All values below are estimates from a machine-learned model of what the named method would give, not calculations or measurements. Some random noise has been added.

We consider a pair of adjacent defects in α-quartz SiO2 comprising Be at a site normally held by Si and one Se atom in place of a host O atom, for which the ML-estimated HSE06 defect-pair binding energy (all species neutral, positive for attraction) is 3.55 eV.
Evaluating the pair dissociation energy (energy needed to split the neutral pair into isolated neutral defects) for the first-neighbour pair formed by an interstitial Zn atom and the Cr_C substitutional defect in C (Fd-3m) with ML-estimated HSE06 gives 7.48 eV.
For substitutional P on the O site as a nearest neighbour of one Na atom in place of a host Ti atom in rutile TiO2, the ML-estimated HSE06 neutral binding energy (referenced to the two isolated neutral defects, positive if pairing is favoured) is about 5.0 eV.
Checked the ML-estimated HSE06 complex binding energy (sum of the two neutral formation energies minus that of the neutral pair) for the Nb interstitial with an interstitial Ti atom as its nearest neighbour in SnO2 (P42/mnm) and got -0.4 eV.
What does ML-estimated HSE06 give for the binding energy of the O vacancy next to As occupying one O site in monoclinic HfO2 (remark: all defects neutral)? 4.0 eV.
Modelling CdTe with substitutional Pt on the Cd site sitting right next to one Ta atom in an interstitial position with ML-estimated HSE06, one finds that the binding energy (cost of moving the two defects far apart, all species neutral) is 2.0 eV.
Modelling a vacant Ga site and Ba at a site normally held by Ga on neighbouring sites in wurtzite GaN (remark: all defects neutral) with ML-estimated HSE06, one finds that the pairwise binding energy is about 2.0 eV.
In ML-estimated HSE06, the neutral-state binding energy associated with the Au_i defect immediately neighbouring the Na_Ga substitutional defect in In0.5Ga0.5As, with In and Ga in alternate (001) planes (the real alloy is mostly random) is 2.0 eV.
Question: For the nearest-neighbour pair of the Sn_W substitutional defect and a vacant Se site in monolayer WSe2 (remark: all defects neutral), what is the defect-defect binding energy in ML-estimated HSE06? Answer: 1.7 eV.
